Surrogate-model predictions

tetragonal zirconium dioxide, interstitial silver (Agᵢ) diffusion, 1+ charge state by estimated DFT-HSE06 => migration barrier 1.61 eV
monoclinic ordered Hf₀.₅Zr₀.₅O₂ (Pc, no. 7), hydrogen–scandium complex (Hᵢ–Sc_Zr), ordered alloy phase by ML-predicted DFT-HSE06 (remark: shallow levels aren't counted) => transition level above valence band (+1/0) 0.53 eV
alpha-gallium nitride, sodium–phosphorus complex (Naᵢ–P_Ga) by ML-DFT-HSE06 => binding energy (positive if they attract) (between neutral defects) 0.54 eV
diamond cubic Si (Fd-3m), Ag on Si's site next to Ga on Si's site by estimated DFT-HSE06 (remark: shallow levels aren't counted) => transition level above valence band (0/-1) 0.66 eV